Estimates, from a fitted model

ML-estimated band gap [eV]:
LiSb(PCl3)2 is 3.00
magnesium cobalt sulfide MgCo2S4 is 1.01
Ba2SiS3.9Te0.1 is 3.52
holmium bismuth oxide HoBiO4 is 2.48
Ag2S4ZnZr is 2.11
Cd4SO0.08Se1.92Te is 1.53
indium silver sulfide In1.95Ag0.01S2.99 is 2.14
Cs1.8Rb0.2AgBiCl6 is 2.72
MnI1.96F0.04 is 4.23
B2S8SiZn3 is 3.67
Cr6Fe4Ge3O18 is 2.39
Gd0.5Pr1.5TeO2 is 2.37
Cs6Na3AlSb4 is 0.94
TmP2BiO8 is 4.38
RbGdTe2 is 2.32
rubidium titanium oxide RbTiO3 (space group Pbcm, No. 57) is 3.75
K2NaTlF6 is 5.29
Be4SSe3 is 3.91
barium copper oxide Ba0.08Cu0.92O is 1.15
gadolinium lithium selenide GdLiSe2 is 2.68
InSnPS is 0.88
MgAg1.84Na0.16SnS4 is 2.17
neodymium palladium oxide NdPdO3 is 0.83
CuSe2Si is 2.26
Cs4Sr0.4Mg0.6P6O18 is 7.13
gadolinium manganese oxide Gd2MnO4 is 3.68
GeSSe (space group P-1) is 2.47
calcium iron oxide Ca0.95Fe0.05O is 4.54
Ge2Os is 0.38
rhodium scandium aluminum oxide Rh0.1Sc0.9AlO3 is 4.17
lanthanum tantalum silver oxide La4Ta3AgO12 is 2.32
B2O6Sr2Zn is 5.51